# Surrogate-model predictions for possibly hypothetical materials (not first-principles results)

At the ML-r2SCAN with HSE06 band edges level, the interface between Ti$_{3}$Ga and β-Ga$_{2}$O$_{3}$(001) (remark: this method failed a lab check) shows a φ$_{Bn}$ of -0.1 eV.
According to ML-r2SCAN with HSE06 band edges, the interface between AuSn and SiGe(001) (remark: this method failed a lab check) has a φ$_{Bn}$ of 0.8 eV.
According to ML-r2SCAN with HSE06 band edges, the interface between NbIr and CdS(10$\bar{1}$0) (remark: this method failed a lab check) has a φ$_{Bn}$ of 0.1 eV.
At the ML-r2SCAN with HSE06 band edges level, the interface between LaGa$_{2}$ and AlSb(110) (remark: this method failed a lab check) shows a φ$_{Bn}$ of 0.8 eV.
According to ML-r2SCAN with HSE06 band edges, the interface between Ti$_{2}$Pd and Ga$_{2}$AsSb(001) (remark: this method failed a lab check) has a φ$_{Bn}$ of 0.0 eV.
At the ML-r2SCAN with HSE06 band edges level, the interface between TaRh$_{3}$ and H-terminated diamond(001) (remark: this method failed a lab check) shows a φ$_{Bn}$ of 4.7 eV.
At the ML-r2SCAN with HSE06 band edges level, the interface between ZrNi$_{2}$Ga and AlAs(001) (remark: this method failed a lab check) shows a φ$_{Bn}$ of 0.7 eV.
According to ML-r2SCAN with HSE06 band edges, the interface between CrSi and Si(001), with Ti segregated at the interface (remark: this method failed a lab check) has a φ$_{Bn}$ of 0.5 eV.
At the ML-r2SCAN with HSE06 band edges level, Cr3Si on 6H-SiC(0001) (remark: this method failed a lab check) shows a φ$_{Bn}$ of 1.0 eV.
At the ML-r2SCAN with HSE06 band edges level, Sc5Si3 on AlN(10-10) (remark: this method failed a lab check) shows a φ$_{Bn}$ of 2.3 eV.
At the ML-r2SCAN with HSE06 band edges level, the interface between Fe$_{5}$Si$_{3}$ and Si(001), with Ir segregated at the interface (remark: this method failed a lab check) shows a φ$_{Bn}$ of 0.7 eV.
At the ML-r2SCAN with HSE06 band edges level, ZrAs on Ga2AsP(001) (remark: this method failed a lab check) shows a φ$_{Bn}$ of 1.0 eV.